crystal	theory	remark	work of separation per unit area [J m⁻²]
cubic ZnTe(111)B/cubic Ba₂MgWO₆(110) interface, lattice match 2	ML-r²SCAN+rVV10	this method failed a lab check	0.68
hexagonal La(0001)/tetragonal BaO₂(001) interface	ML-r²SCAN+rVV10	this method failed a lab check	6.06
monoclinic TaSb₂(20-1)/orthorhombic SrBi₂Ta₂O₉(100) interface	ML-r²SCAN+rVV10	this method failed a lab check	1.04
Pmc21 ScAlN2(010) [wurtzite (10-10)] on Fm-3m BaO(100)	ML-r²SCAN+rVV10	this method failed a lab check	1.30